Machine-learning estimates, not calculations

polar orthorhombic HfO2, Li-on-Hf substitution next to interstitial N
functional: ML-HSE06
binding energy of the neutral pair: 4.73 eV